Surrogate-model predictions

| crystal | functional | remark | work of separation [J/m2] |
|---|---|---|---|
| Nb<sub>2</sub>B<sub>3</sub>(010)/cubic C(110) junction | estimated r²SCAN+rVV10 | this method failed a lab check: work of separation | 4.93 |
| R-3m As(0001) on I41/amd YSi2(001) | estimated r²SCAN+rVV10 | - | 0.61 |
| AlInAs<sub>2</sub>(100) [zincblende (110)]/CsAu(110) junction | estimated r²SCAN+rVV10 | - | 0.75 |
| W<sub>2</sub>C(101)/CuBSe<sub>2</sub>(101) junction | estimated r²SCAN+rVV10 | this method failed a lab check: work of separation | 2.6 |
| P63/mmc Os(0001) on I4/mmm Ba2ZnN2(110) | estimated r²SCAN+rVV10 | this method failed a lab check: work of separation | 2.17 |
| Co<sub>2</sub>Si(001)/GaSb(110) junction | estimated r²SCAN+rVV10 | this method failed a lab check: work of separation | 2.29 |
| Fddd Sc2Se3(001) on Pnma LaFeO3(100) | estimated r²SCAN+rVV10 | - | 1.38 |
| CuSe<sub>2</sub>(101)/TiIr<sub>3</sub>(100) junction | estimated r²SCAN+rVV10 | - | 3.47 |
| Pm-3m PdCu3(100) on P-3m1 CaMg2As2(0001) | estimated r²SCAN+rVV10 | this method failed a lab check: work of separation | 1.75 |
| Pd(111)/Ag(110) junction | estimated r²SCAN+rVV10 | - | 2.76 |
| Pm-3m ScRh3(110) on Pm-3m Ba3SnO(110) | estimated r²SCAN+rVV10 | - | 1.79 |
| W<sub>2</sub>C(101)/VTc(100) junction | estimated r²SCAN+rVV10 | - | 6.33 |
| F-43m ZnS(110) on Fdd2 Ag2O3(110) | estimated r²SCAN+rVV10 | - | 1.57 |
| Pm-3m HfRu(110) on Pm-3n V3Si(110) | estimated r²SCAN+rVV10 | - | 4.65 |
| PtTe<sub>2</sub>(0001)/Zr<sub>5</sub>Ge<sub>3</sub>(0001) junction | estimated r²SCAN+rVV10 | - | 2.01 |
| NiS(10-11)/ScGe(001) junction | estimated r²SCAN+rVV10 | - | 2.1 |
| TmTl(100)/TiSi<sub>2</sub>(111) [Fddd] junction | estimated r²SCAN+rVV10 | - | 2.91 |
| Ta<sub>2</sub>N(0001)/NbRuSb(110) junction | estimated r²SCAN+rVV10 | this method failed a lab check: work of separation | 4.18 |
| Cu(111)/PtSn<sub>2</sub>(110) junction | estimated r²SCAN+rVV10 | - | 2.18 |
| YIr<sub>2</sub>(111)/K<sub>2</sub>S(111) junction | estimated r²SCAN+rVV10 | this method failed a lab check: work of separation | 1.46 |
| AlGaAs<sub>2</sub>(001) [zincblende (100)]/ZnCN<sub>2</sub>(100) junction | estimated r²SCAN+rVV10 | - | 0.56 |
| Fm-3m Co2MnSi(110) on P63/mmc Nd(0001) | estimated r²SCAN+rVV10 | - | 2.98 |
| NiGe(011)/Ti(0001) junction | estimated r²SCAN+rVV10 | - | 3.76 |
| Pm-3m SrHg(110) on Fm-3m Ir(111) | estimated r²SCAN+rVV10 | - | 2.93 |